A fitted model's guesses (not simulated directly)

ML-r²SCAN predicts that Fe6TiSc [No. 123] has a reflectance at the dip minimum of 51.1 %.